These notes report only estimates from a machine-learned model of what the named methods would give, not calculations or measurements. Some random noise has been added.

We consider a nearest-neighbor Mnᵢ–Be_Ge pair in zinc-blende SiGe (atomically ordered alloy), for which the ML-estimated hybrid DFT (HSE06) Eb (isolated defects minus complex) for neutral defects is 2.03 eV.
For Ag on Ge's site next to Cr on Si's site in zinc-blende SiGe (F-43m, an ordered alloy), the binding energy of the complex (positive if bound) for neutral pair from neutral constituents at the ML-estimated hybrid DFT (HSE06) level of theory is about 0.5 eV.
Next is a defect pair of a substitutional Hf atom and a substitutional B atom in α-germanium, where ML-estimated hybrid DFT (HSE06) puts the binding energy (neutral pair from neutral constituents, positive means attraction) at 0.74 eV.
At the ML-estimated hybrid DFT (HSE06) level, the attachment energy (one extra neutral interstitial joining a neutral cluster, positive if bound) for the platinum interstitial bound to a single Al4V defect in germanium (Ge) is 4.3 eV.
The ML-estimated hybrid DFT (HSE06) result for the incremental binding energy (separate cluster and interstitial minus the combined complex, all neutral) of tungsten at an interstitial site bound to a vacant site bordered by one Zn in substitutional positions in diamond cubic Si (Fd-3m) is 2.2 eV.
Going by ML-estimated hybrid DFT (HSE06), the binding energy of the added interstitial for a single copper interstitial attached to a vacancy with one Zn on neighbouring lattice sites in Si (remark: all defects neutral) should be 2.95 eV.
